# Output of a DFT surrogate for real and hypothetical materials (not first-principles results)

Formula & Symmetry & System & Method & Result \\
\hline
FeAlS3 & R32 & (01-12) surface, from the bulk band edges & ML-HSE06 & EA 5.37 eV \\
Ag2 Ca2 Se3 & C2/m, #12 & - & ML-r²SCAN+rVV10 and r²SCAN & Fröhlich electron-phonon coupling parameter for holes 1.47 \\